Predictions of a model fitted to DFT for known or invented materials (not first-principles results)

With ML-r²SCAN, we obtain for V2Ag2C in P-3m1, trigonal a predicted bandgap of 0.0 eV.